ML-r²SCAN+rVV10 predicts that a TiN (001)/TiAl-terminated Ti3AlC (001) stack (remark: this method failed a lab check) has a reversible work per unit area to separate the interface into two free surfaces of 2.1 J/m2.

ML-DFT-PBEsol predicts that trigonal CaTi2N3(01-12) surface (P-3m1) has a work function Φ of 2.5 eV.